Surrogate-model predictions for materials that may not exist

Within an ML model of the study of adsorption in HSE06+D4 (starting from r²SCAN+rVV10's structures), the (110) surface of Sc₂Ni₂Hg (space group P4/mbm) is found to have a HSE06-D4 adsorption energy of H₂O of -0.91 eV.
The (101) surface of SrGaAlS₄ (space group P4/nbm) was studied in an ML model of the study of adsorption in HSE06+D4 (starting from r²SCAN+rVV10's structures), where its HSE06-D4 Ead of H equals 1.05 eV.
Within ML-r2SCAN, Ba3ZnB5O10(AsO4) (space group Pmn21) is found to have a static k value of 9.1.
Hg₃As₃P₃W₃S₇ (space group C2/m) was studied in ML-DD-RSH-CAM with spin-orbit coupling, where its estimated band gap equals 1.10 eV.
Cl on the S site in Pd₃P₂S₈ (space group P-3m1) was studied in ML-DD-RSH-CAM (remark: further charges may be stable), where its (0/-1) level relative to the valence band maximum equals 2.57 eV.
Within ML-HSE06, CuZnS₄ (space group P2/m) is found to have an estimated band gap of 0.00 eV.
A neutral C-site vacancy in CSb₃ (space group Pmma) (C-rich) was studied in ML-r2SCAN, where its E_form equals 1.63 eV.
Within ML-r2SCAN, K₄CdTe₃ (space group P2₁3) is found to have an estimated band gap of 2.26 eV.
Within ML-r2SCAN, Er₃Mg₈Sb₃Ir₃Pd₆ (space group P-6m2) is found to have a B0 of 103 GPa.
Ca/Mg site exchange in CaMg₄O₅ (space group R-3m) (charge: 0) was studied in ML-r2SCAN, where its formation energy of a close antisite pair equals 0.30 eV.
Fe₃Ge/Si(111), with Ga segregated at the interface was studied in ML-r2SCAN, where its energy per unit interface area equals 1.56 J/m².
Within ML-r2SCAN, a dilute Al solute in Ca (space group Im-3m) is found to have a solution enthalpy referenced to the pure solute element of 0.03 eV.